A fitted model's guesses for known or invented materials (not calculations):

With ML-r2SCAN+rVV10, we obtain for amorphous Ge-Te-As (33 at.% Te and 13 at.% As, balance Ge) (remark: a learned potential made the glass) a formation energy E_f of 0.1 eV/atom. Calculations on Gd₆Al₃InC₂(101̄1) [P31m, No. 157] with ML-RPBE yield an energy of sulfur adsorption with the revised Perdew–Burke–Ernzerhof (RPBE) functional of -2.8 eV. With ML-r2SCAN+rVV10 with HSE06 band edges, we obtain for orthorhombic SiS₂(010) deposited on tetragonal AlInP₂(100) [zincblende (110)] a valence band offset (SiS₂ relative to AlInP₂) of -1.3 eV. With ML-r2SCAN, we obtain for La₄Ni₃P₄IrOs₂ [P4̄m2, No. 115] a shear modulus G of 57 GPa.